Neural-network predictions for possibly hypothetical materials

When Sm2Ti2O7 in P21 is calculated with ML-DFT-r2SCAN, the ΔH$_f$ is -3.64 eV per atom.